Si1−xGex (x = 0.21875)/Si, strained to InP (001); ML-HSE06 + SOC (remark: this method failed a lab check); conduction band offset Ec(Si) − Ec(Si0.78125Ge0.21875): -0.09 eV
AlxGa1−xP (x = 0.3125)/AlxGa1−xP (x = 0.6875), strained to GaAs (001); ML-HSE06 + SOC (remark: this method failed a lab check); conduction band offset Ec(Al0.6875Ga0.3125P) − Ec(Al0.3125Ga0.6875P): -0.13 eV
InAs1−xSbx (x = 0.125)/InxGa1−xSb (x = 0.1875), strained to InAs (001); ML-HSE06 + SOC (remark: this method failed a lab check); conduction band offset Ec(In0.1875Ga0.8125Sb) − Ec(InAs0.875Sb0.125): 0.81 eV
In0.6875Al0.3125As0.75Sb0.25/AlAs, strained to GaAs (001); ML-HSE06 + SOC (remark: this method failed a lab check); conduction band offset Ec(AlAs) − Ec(In0.6875Al0.3125As0.75Sb0.25): 0.27 eV
AlAs/Si0.9375Ge0.0625 on GaAs(001); ML-HSE06 + SOC (remark: this method failed a lab check); conduction band offset Ec(Si0.9375Ge0.0625) − Ec(AlAs): -0.59 eV
Al0.5625Ga0.4375As0.3125P0.6875/Al0.25Ga0.75As on GaAs(110); ML-HSE06 + SOC (remark: this method failed a lab check); conduction band offset Ec(Al0.25Ga0.75As) − Ec(Al0.5625Ga0.4375As0.3125P0.6875): 0.07 eV
In0.125Al0.875As0.375P0.625/GaAs1−xPx (x = 0.75), strained to Al0.25Ga0.75P (001); ML-HSE06 + SOC (remark: this method failed a lab check); conduction band offset Ec(GaAs0.25P0.75) − Ec(In0.125Al0.875As0.375P0.625): 0.53 eV
InxAl1−xAs (x = 0.3125)/InxGa1−xAs (x = 0.6875), strained to Hg0.25Mg0.75S (001); ML-HSE06 + SOC (remark: this method failed a lab check); conduction band offset Ec(In0.6875Ga0.3125As) − Ec(In0.3125Al0.6875As): -0.87 eV